Properties predicted by machine learning for real and hypothetical materials

Formula  Space group  Functional  Shear elastic modulus [GPa]
Ba7Y7Zr14SbP28  P31m, No. 157  ML-DFT-r2SCAN  54